| formula | symmetry | functional | bulk modulus B [GPa] |
|---|---|---|---|
| Ag3(PO4)2 | P-1 | ML-DFT-r2SCAN | 60 |